{"compound": "Mg2Tl3Sn3", "space_group": "Pmmm", "method": "ML-DFT-r2SCAN", "unscreened plasma energy (minimum over polarisation directions) [eV]": 7.2}
{"compound": "VZn7P7W", "space_group": "Cmcm", "method": "ML-DFT-r2SCAN", "Im ε_inter at ħω = 0.5 eV": 9}